compound & space group & case & functional & result \\
\hline
Ca3Al2In2Cu2 & P-1 & - & ML-r2SCAN & Drude plasma energy ħΩ_p 3.6 eV \\
Sr4P6N12S & I-43m, cubic & N–S antisite pair, charge: 0 & ML-r2SCAN & formation energy of a close antisite pair 4.7 eV \\